## Cs2ZrF6 (P-3m1)
ML-r²SCAN results
modulus of elasticity in shear: 11.6 GPa

## Fe13In2 (P-1)
ML-r²SCAN results
modulus of elasticity in shear: 58 GPa

## BaLa3As2Au2 (P6_3/mmc)
ML-r²SCAN results
modulus of elasticity in shear: 24.1 GPa

## ZrPdGa2 (Pnma)
ML-r²SCAN results
modulus of elasticity in shear: 72 GPa